Surrogate-model predictions

| Compound | Functional | Remark | W_sep [J m⁻²] |
|---|---|---|---|
| PdCoO2 (01-12) (R-3m) with a NbIr (100) (P4/mmm) overlayer | ML-predicted r2SCAN+rVV10 | - | 3.99 |
| SiC (100) (F-43m) with a HoTl (100) (Pm-3m) overlayer | ML-predicted r2SCAN+rVV10 | this method failed a lab check: work of separation | 4.37 |